Learned estimates of DFT results for real and hypothetical materials:

calcium hafnium gallium nitride (Ca$_{2}$HfGaN) in P4/mmm was studied in ML-r²SCAN, where its interband ε2 (2 eV) equals 16.5.
Within ML-r²SCAN, BiCr$_{19}$MnNdLi$_{3}$O$_{54}$ in P-1 is found to have a vibrational free energy (100 K) of 76.2 meV/atom.
Within ML-r²SCAN, nickel tantalum oxide (Ni$_{4}$Ta$_{2}$O$_{9}$) in P-3c1 is found to have an electron density of states mass of 12.8 m_e.
Within ML-r²SCAN, the Sc-Ni-Rh compound ScNi$_{4}$Rh in F-43m is found to have a hydrostatic bulk modulus of 189 GPa.
bismuth indium oxide (Bi$_{3}$In$_{5}$O$_{12}$) in Ia-3d was studied in ML-r²SCAN, where its Debye temperature equals 338 K.
Within ML-r²SCAN, the Zr-Ga-Fe-Rh compound Zr$_{6}$Ga$_{24}$Fe$_{2}$Rh in Pmn2$_{1}$ is found to have a cohesive energy of 3.96 eV/atom.
Within ML-r²SCAN, Ag$_{6}$Zn$_{3}$Y$_{4}$Ca$_{2}$Sr$_{3}$F$_{40}$ in P-1 is found to have a vibrational free energy (298 K) of 2 meV/atom.
strontium calcium nitride (SrCa$_{2}$N$_{2}$) in P-3m1 was studied in ML-r2SCAN shifted to the HSE06 gap, where its birefringence at 589 nm equals 0.079.
orthorhombic InS(100)/orthorhombic SiSe$_{2}$(110) was studied in ML-r2SCAN+rVV10 with HSE06 band edges, where its conduction offset (film less substrate) equals -1.50 eV.
Mg3AgPSe6 in P42/mnm was studied in ML-r²SCAN, where its predicted gap slope with log volume equals 0.76 eV.
Within ML-r²SCAN, a neutral missing O atom in manganese scandium oxide (MnSc$_{2}$O$_{4}$) in Fd-3m is found to have a change of the net moment by a vacancy of 0.001 μB.
BaYRu4Si4 in P4mm was studied in ML-r²SCAN, where its interband ε2 (5 eV) equals 7.72.